Surrogate-model predictions for possibly hypothetical materials:

Li2ZnS2 in Immm, (103) surface, from the bulk band edges | ML-r2SCAN | ionization potential (IP) 5.44 eV
Ba2Mn2OTe2F2 in I4/mmm, (101) surface, from the bulk band edges | ML-HSE06 | ionization potential (IP) 3.62 eV
SnTiSr$_{2}$Si$_{2}$O$_{10}$ in No. 14 | ML-HSE06 | static ε$_{r}$ 15.2
CaSn(AlO3)2 in R-3, neutral Sn vacancy, Sn-rich | ML-r2SCAN | formation enthalpy 11.13 eV
Pt$_{6}$AlNb in No. 123 | ML-r2SCAN | shear modulus μ 105 GPa
Zr25O30SeS19 in I4, (001) surface | ML-r2SCAN | E$_{surf}$ 0.64 J/m^2
BaPO$_{3}$Cl in No. 62 | ML-r2SCAN (remark: without LO-TO splitting) | highest-frequency Γ mode without LO–TO splitting 1201 cm⁻¹
Ca$_{4}$Sb$_{2}$O(001) [I4/mmm] on a Pt$_{2}$Si(112) [I4/mmm] substrate | ML-r²SCAN+rVV10 (remark: this method failed a lab check) | work of separation per unit area 1.57 J/m^2
ZnF$_{2}$(100) [P4$_{2}$/mnm] on a Zn$_{3}$Mo$_{2}$O$_{9}$(101) [P2$_{1}$/m] substrate, fit 2 | ML-r²SCAN+rVV10 (remark: this method failed a lab check) | work of separation per unit area 0.78 J/m^2
Sr$_{3}$Ru/amorphous Al$_{2}$O$_{3}$ gate stack | ML-r2SCAN (remark: a learned potential made the glass; this method failed a lab check) | Φ$_{m}$,eff 3.25 eV
Zn$_{9}$Ag$_{2}$Y$_{3}$ in No. 71, Ag–Zn antisite pair, charge: 0 | ML-r2SCAN | site-exchange energy for two neighboring atoms 0.01 eV
Os$_{3}$Ni$_{6}$Zn$_{2}$Sr$_{3}$O$_{26}$ in No. 14 | ML-r²SCAN+U | predicted band gap E$_{g}$ 0.18 eV
ordered GaAs$_{0.25}$P$_{0.75}$ in No. 215, oxygen substitutional on arsenic ($\mathrm{O_{As}}$), growth conditions most conducive to defect formation | ML-r²SCAN with HSE06 band edges (remark: further charges may be stable) | defect formation energy with E$_{F}$ halfway between the VBM and CBM 2.29 eV
BaTiF$_{6}$(10$\bar{1}$0) [R$\bar{3}$m]/Ca$_{3}$SiO(100) [Pnma] | ML-r²SCAN+rVV10 with HSE06 band edges | valence band discontinuity ΔE$_{v}$ (positive if higher in the film) -6.27 eV
Fm-3m CaF2(111) on F-43m ZnS(111)B, fit 3 | ML-r²SCAN+rVV10 with HSE06 band edges | valence band discontinuity ΔE$_{v}$ (positive if higher in the film) -3.89 eV
Mo$_{2}$SnO$_{7}$ in No. 4 | ML-r2SCAN | ΔE$_{f}$ -1.97 eV atom⁻¹
Fe$_{8}$Ti$_{7}$ZrP$_{16}$ in No. 82 | ML-r2SCAN | unscreened plasma frequency 1.44 eV
MnLi$_{2}$Ge$_{3}$O$_{8}$(01$\bar{1}$2) surface in No. 166 | ML-r²SCAN+U | E$_{surf}$ 1.05 J/m^2
SrGe$_{2}$P$_{2}$ in No. 105, sulfur substitutional on phosphorus ($\mathrm{S_{P}}$) | ML-HSE06 (remark: further charges may be stable) | (+/0) CTL above the VBM 1.15 eV
Ag$_{2}$SO$_{4}$(001) [Fddd]/Ba$_{3}$V$_{2}$O$_{8}$(0001) [R$\bar{3}$m], fit 2 | ML-r²SCAN+rVV10 with HSE06 band edges | valence band discontinuity ΔE$_{v}$ (positive if higher in the film) 0.31 eV
RbKCuVTe4 in P2/c, neutral Cu vacancy, Cu-rich | ML-r²SCAN+rVV10 | formation enthalpy 0.94 eV
Sc$_{3}$In contact on InGaP$_{2}$(001) | ML-r²SCAN with HSE06 band edges (remark: this method failed a lab check) | electron Schottky barrier 0.52 eV
Ta6IrSn in Pm-3 | ML-r2SCAN | shear modulus μ 95 GPa
Na2VCdIO7 in P21/c | ML-r2SCAN | compression modulus 55 GPa
sperrylite (platinum diarsenide), vacancy on the arsenic sublattice ($\mathrm{V_{As}}$), growth conditions most conducive to defect formation | ML-r²SCAN with HSE06 band edges (remark: further charges may be stable) | defect formation energy with E$_{F}$ halfway between the VBM and CBM 2.34 eV
CdAl$_{2}$O$_{7}$B$_{2}$ in No. 43, vacancy-mediated cadmium self-diffusion, ion charge: 2, path: the easiest | ML-r²SCAN on a learned potential's paths | migration barrier 2.11 eV
GaHg$_{2}$Ca$_{4}$KC$_{16}$ in No. 156 | ML-r²SCAN+rVV10 | predicted band gap E$_{g}$ 0.00 eV
NiAs2 on ZnSe(001) | ML-r²SCAN with HSE06 band edges (remark: this method failed a lab check) | electron Schottky barrier 1.42 eV
CdZn4Se5 in R3m, Dy on Zn's site | ML-r²SCAN with HSE06 band edges (remark: further charges may be stable; 4f levels left out) | (+/0) CTL above the VBM 1.92 eV
Li(110) [Im$\bar{3}$m] on a LaAlO$_{3}$(10$\bar{1}$4) [R$\bar{3}$c] substrate | ML-r²SCAN+rVV10 (remark: this method failed a lab check) | work of separation per unit area 1.41 J/m^2
Bi$_{4}$Mg$_{5}$Ba in No. 164, cobalt substitutional on bismuth ($\mathrm{Co_{Bi}}$) | ML-HSE06 (remark: further charges may be stable) | (0/-) CTL above the VBM 0.08 eV
Zr4Mo3 in I4/mmm, (107) surface | ML-r2SCAN | WF 3.93 eV